Rough figures, taken from calculations and perturbed at random

Q: What does approximate HSE06 give for the P_Si–Mg_Si complex in 4H-SiC?
A: The pair binding energy ((Mg_Si–P_Si)⁰ formed from Mg_Si⁻ + P_Si⁺, energy cost of separating the pair) is 0.82 eV.

Task: estimate the approximate HSE06 result for the Sn_Hf–S_O complex in m-HfO2 (remark: a level of S_O–Sn_Hf may be missing).
Answer: transition level ε(0/2-) measured from the VBM 5.05 eV

Task: estimate the approximate HSE06 result for the Ga_Si–Bi_Si complex in c-Si.
Answer: pair binding energy (Fermi energy at the valence band edge, energy cost of separating the pair) 0.43 eV

Q: What does approximate HSE06 give for the N_i–S_N complex in alpha-GaN (remark: S_N–N_i(+4) has rearranged away from the named sites; S_N–N_i(+4) may not be converged)?
A: The pair binding energy ((S_N–N_i)⁴⁺ formed from S_N⁺ + N_i³⁺, energy cost of separating the pair) is -2.17 eV.

Task: estimate the approximate HSE06 result for the V_O–Mg_Hf complex in HfZrO4 (space group Pc) (alloy with ordered site occupancy).
Answer: pair binding energy ((Mg_Hf–V_O)²⁻ formed from Mg_Hf²⁻ + V_O⁰, energy cost of separating the pair) 0.32 eV

Task: estimate the approximate HSE06 result for the V_O–F_O complex in theta-Al2O3.
Answer: pair binding energy ((F_O–V_O)⁻ formed from F_O⁻ + V_O⁰, energy cost of separating the pair) 0.85 eV

Q: What does approximate HSE06 give for S on O's site next to interstitial F in alpha-quartz SiO2 (space group P3221) (remark: S_O–F_i(+3) can rearrange into a lower defect; S_O–F_i(+3) may not be converged; the host may rearrange around S_O–F_i(+3); S_O(+2) may not be converged; the host may rearrange around S_O(+2); F_i(+1) can rearrange into a lower defect; F_i can rearrange into a lower defect)?
A: The pair binding energy ((S_O–F_i)³⁺ formed from S_O²⁺ + F_i⁺, energy cost of separating the pair) is 2.59 eV.

Q: What does approximate HSE06 give for the F_i–F_O complex in monoclinic ZrO2 (space group P21/c) (remark: F_O–F_i can rearrange into a lower defect)?
A: The transition level ε(+/0) measured from the VBM is 0.79 eV.

Q: What does approximate HSE06 give for the Ti_Ga–Be_Ga complex in beta-Ga2O3 (space group C2/m)?
A: The transition level ε(0/-) measured from the VBM is 4.15 eV.